HgSe/GaSb₀.₇₅As₀.₂₅ interface grown on ZnTe(001) | ML-HSE06 + spin-orbit coupling (remark: this method failed a lab check) | valence band step from GaAs₀.₂₅Sb₀.₇₅ to HgSe: -0.64 eV
Al0.5625Ga0.4375Sb/In0.75Al0.25As0.625P0.375 on GaSb(001) | ML-HSE06 + spin-orbit coupling (remark: this method failed a lab check) | valence band step from In₀.₇₅Al₀.₂₅As₀.₆₂₅P₀.₃₇₅ to Al₀.₅₆₂₅Ga₀.₄₃₇₅Sb: 0.48 eV
Ge₀.₆₂₅Si₀.₃₇₅/In₀.₂₅Ga₀.₇₅As₀.₁₂₅P₀.₈₇₅ interface grown on Si₀.₅Ge₀.₅(110) | ML-HSE06 + spin-orbit coupling (remark: this method failed a lab check) | valence band step from In₀.₂₅Ga₀.₇₅As₀.₁₂₅P₀.₈₇₅ to Si₀.₃₇₅Ge₀.₆₂₅: 0.62 eV
GaSb/Ga₀.₉₃₇₅Al₀.₀₆₂₅Sb interface grown on InP(001) | ML-HSE06 + spin-orbit coupling (remark: this method failed a lab check) | valence band step from Al₀.₀₆₂₅Ga₀.₉₃₇₅Sb to GaSb: 0.03 eV
In0.25Ga0.75N/In0.1875Ga0.8125N on AlN(0001) | ML-HSE06 + spin-orbit coupling (remark: this method failed a lab check) | valence band step from In₀.₁₈₇₅Ga₀.₈₁₂₅N to In₀.₂₅Ga₀.₇₅N: 0.06 eV
In0.5625Ga0.4375P/GaP on GaP(001) | ML-HSE06 + spin-orbit coupling (remark: this method failed a lab check) | valence band step from GaP to In₀.₅₆₂₅Ga₀.₄₃₇₅P: 0.24 eV
In₀.₁₈₇₅Al₀.₈₁₂₅As₀.₈₁₂₅P₀.₁₈₇₅/Zn₀.₈₁₂₅Cd₀.₁₈₇₅S₀.₅₆₂₅Te₀.₄₃₇₅ interface grown on GaAs(001) | ML-HSE06 + spin-orbit coupling (remark: this method failed a lab check) | valence band step from Zn₀.₈₁₂₅Cd₀.₁₈₇₅S₀.₅₆₂₅Te₀.₄₃₇₅ to In₀.₁₈₇₅Al₀.₈₁₂₅As₀.₈₁₂₅P₀.₁₈₇₅: 0.00 eV
In0.8125Al0.1875P/In0.125Al0.875As0.6875Sb0.3125 on InP(001) | ML-HSE06 + spin-orbit coupling (remark: this method failed a lab check) | valence band step from In₀.₁₂₅Al₀.₈₇₅As₀.₆₈₇₅Sb₀.₃₁₂₅ to In₀.₈₁₂₅Al₀.₁₈₇₅P: -0.43 eV
AlAs/Zn₀.₃₇₅Cd₀.₆₂₅S₀.₃₁₂₅Se₀.₆₈₇₅ interface grown on GaAs(001) | ML-HSE06 + spin-orbit coupling (remark: this method failed a lab check) | valence band step from Zn₀.₃₇₅Cd₀.₆₂₅S₀.₃₁₂₅Se₀.₆₈₇₅ to AlAs: 0.46 eV
Ga₀.₅In₀.₅P/Ga₀.₂₅Al₀.₇₅As interface grown on InP(001) | ML-HSE06 + spin-orbit coupling (remark: this method failed a lab check) | valence band step from Al₀.₇₅Ga₀.₂₅As to In₀.₅Ga₀.₅P: -0.02 eV
GaAs/Al₀.₁₂₅Ga₀.₈₇₅As₀.₅Sb₀.₅ interface grown on GaSb(001) | ML-HSE06 + spin-orbit coupling (remark: this method failed a lab check) | valence band step from Al₀.₁₂₅Ga₀.₈₇₅As₀.₅Sb₀.₅ to GaAs: -0.06 eV
Al₀.₃₁₂₅In₀.₆₈₇₅P/Ga₀.₂₅Al₀.₇₅As interface grown on GaAs(001) | ML-HSE06 + spin-orbit coupling (remark: this method failed a lab check) | valence band step from Al₀.₇₅Ga₀.₂₅As to In₀.₆₈₇₅Al₀.₃₁₂₅P: -0.15 eV
Cd₀.₃₇₅Hg₀.₆₂₅S/Al₀.₅In₀.₅As interface grown on Al₀.₅Ga₀.₅As(001) | ML-HSE06 + spin-orbit coupling (remark: this method failed a lab check) | valence band step from In₀.₅Al₀.₅As to Hg₀.₆₂₅Cd₀.₃₇₅S: -0.61 eV
Al₀.₄₃₇₅In₀.₅₆₂₅As/InP₀.₅₆₂₅As₀.₄₃₇₅ interface grown on InP(001) | ML-HSE06 + spin-orbit coupling (remark: this method failed a lab check) | valence band step from InAs₀.₄₃₇₅P₀.₅₆₂₅ to In₀.₅₆₂₅Al₀.₄₃₇₅As: -0.06 eV
Al₀.₆₈₇₅Ga₀.₃₁₂₅As₀.₃₇₅P₀.₆₂₅/GaSb₀.₃₁₂₅As₀.₆₈₇₅ interface grown on In₀.₁₈₇₅Al₀.₈₁₂₅As(001) | ML-HSE06 + spin-orbit coupling (remark: this method failed a lab check) | valence band step from GaAs₀.₆₈₇₅Sb₀.₃₁₂₅ to Al₀.₆₈₇₅Ga₀.₃₁₂₅As₀.₃₇₅P₀.₆₂₅: -0.87 eV
Ga₀.₈₁₂₅In₀.₁₈₇₅Sb/Zn₀.₃₁₂₅Cd₀.₁₈₇₅Mg₀.₅Se interface grown on InP(110) | ML-HSE06 + spin-orbit coupling (remark: this method failed a lab check) | valence band step from Zn₀.₃₁₂₅Cd₀.₁₈₇₅Mg₀.₅Se to In₀.₁₈₇₅Ga₀.₈₁₂₅Sb: 2.33 eV
Al0.625Ga0.375As/Al0.5625Ga0.4375As on InP(001) | ML-HSE06 + spin-orbit coupling (remark: this method failed a lab check) | valence band step from Al₀.₅₆₂₅Ga₀.₄₃₇₅As to Al₀.₆₂₅Ga₀.₃₇₅As: -0.03 eV
Ga₀.₈₁₂₅Al₀.₁₈₇₅Sb/Ga₀.₂₅Al₀.₇₅Sb interface grown on AlSb(001) | ML-HSE06 + spin-orbit coupling (remark: this method failed a lab check) | valence band step from Al₀.₇₅Ga₀.₂₅Sb to Al₀.₁₈₇₅Ga₀.₈₁₂₅Sb: 0.29 eV
In₀.₄₃₇₅Al₀.₅₆₂₅As₀.₇₅Sb₀.₂₅/Cd₀.₀₆₂₅Mg₀.₉₃₇₅S₀.₇₅Se₀.₂₅ interface grown on In₀.₇₅Al₀.₂₅As(001) | ML-HSE06 + spin-orbit coupling (remark: this method failed a lab check) | valence band step from Cd₀.₀₆₂₅Mg₀.₉₃₇₅S₀.₇₅Se₀.₂₅ to In₀.₄₃₇₅Al₀.₅₆₂₅As₀.₇₅Sb₀.₂₅: 1.97 eV
AlAs/Ge0.90625Sn0.09375 on Ge(001) | ML-HSE06 + spin-orbit coupling (remark: this method failed a lab check) | valence band step from Ge₀.₉₀₆₂₅Sn₀.₀₉₃₇₅ to AlAs: -1.41 eV
Ga₀.₃₇₅In₀.₆₂₅Sb/In₀.₂₅Al₀.₀₆₂₅Ga₀.₆₈₇₅As interface grown on In₀.₅Al₀.₅As₀.₃₁₂₅P₀.₆₈₇₅(110) | ML-HSE06 + spin-orbit coupling (remark: this method failed a lab check) | valence band step from In₀.₂₅Al₀.₀₆₂₅Ga₀.₆₈₇₅As to In₀.₆₂₅Ga₀.₃₇₅Sb: 1.32 eV
Ga₀.₆₂₅In₀.₃₇₅Sb/Al₀.₈₇₅In₀.₁₂₅Sb interface grown on InP(001) | ML-HSE06 + spin-orbit coupling (remark: this method failed a lab check) | valence band step from In₀.₁₂₅Al₀.₈₇₅Sb to In₀.₃₇₅Ga₀.₆₂₅Sb: 0.49 eV
Al₀.₁₂₅Ga₀.₈₇₅As₀.₅Sb₀.₅/AlSb interface grown on InP(001) | ML-HSE06 + spin-orbit coupling (remark: this method failed a lab check) | valence band step from AlSb to Al₀.₁₂₅Ga₀.₈₇₅As₀.₅Sb₀.₅: -0.07 eV
In₀.₂₅Al₀.₆₈₇₅Ga₀.₀₆₂₅As/MgS interface grown on GaAs(001) | ML-HSE06 + spin-orbit coupling (remark: this method failed a lab check) | valence band step from MgS to In₀.₂₅Al₀.₆₈₇₅Ga₀.₀₆₂₅As: 2.42 eV